- β-Al1.5Ga0.5O3/β-Al0.25In0.25Ga1.5O3 on β-Al0.75Ga1.25O3(001): an ML model of a dielectric-dependent hybrid + spin-orbit coupling (remark: this method failed a lab check) valence band offset Ev(β-Al1.5Ga0.5O3) − Ev(β-Al0.25In0.25Ga1.5O3) -0.35 eV
- CaZrO3/BaTi0.25Ge0.75O3 heterostructure grown on CaZr0.5Ge0.5O3(001): an ML model of a dielectric-dependent hybrid + spin-orbit coupling (remark: this method failed a lab check) valence band offset Ev(CaZrO3) − Ev(BaTi0.25Ge0.75O3) -0.40 eV
- PbSnO3/Ca0.5Pb0.5ZrO3 heterostructure grown on LaAl0.25Sc0.75O3(001): an ML model of a dielectric-dependent hybrid + spin-orbit coupling (remark: this method failed a lab check) valence band offset Ev(PbSnO3) − Ev(Ca0.5Pb0.5ZrO3) -0.58 eV
- β-Al0.75In0.25GaO3/β-Al1.25In0.5Ga0.25O3 on β-Al1.25Ga0.75O3(−201): an ML model of a dielectric-dependent hybrid + spin-orbit coupling (remark: this method failed a lab check) valence band offset Ev(β-Al0.75In0.25GaO3) − Ev(β-Al1.25In0.5Ga0.25O3) -0.08 eV